Estimated by a model fitted to DFT

a hexagonal Ti2GaN(0001)/tetragonal Cs2HgO2(001) stack was studied in ML-estimated r²SCAN+rVV10 (remark: this method failed a lab check: work of separation), where its work of separation equals 0.47 J/m².
a tetragonal Nb5Se4(100)/cubic PtAl(100) stack was studied in ML-estimated r²SCAN+rVV10, where its work of separation equals 0.86 J/m².
Within ML-estimated r²SCAN+rVV10, Pm-3m TaIr3(111) on Fm-3m SrF2(111) (remark: this method failed a lab check: work of separation) is found to have a work of separation of 0.73 J/m².
Within ML-estimated r²SCAN+rVV10, a tetragonal TaO2(100)/orthorhombic MgTi2O5(001) stack (remark: this method failed a lab check: work of separation) is found to have a work of separation of 1.9 J/m².
Within ML-estimated r²SCAN+rVV10, Fm-3m Au(110) on C2/m Al2O3(100) (remark: this method failed a lab check: work of separation) is found to have a work of separation of 0.6 J/m².
Within ML-estimated r²SCAN+rVV10, a TaN(10-10) [P-6m2]/cubic InP(110) stack (remark: this method failed a lab check: work of separation) is found to have a work of separation of 0.53 J/m².
Within ML-estimated r²SCAN+rVV10, a cubic CuAu3(110)/orthorhombic AlGaN2(100) [wurtzite (11-20)] stack (remark: this method failed a lab check: work of separation) is found to have a work of separation of 1.94 J/m².
a cubic Cu3Au(100)/cubic LaBi(100) stack was studied in ML-estimated r²SCAN+rVV10, where its work of separation equals 1.82 J/m².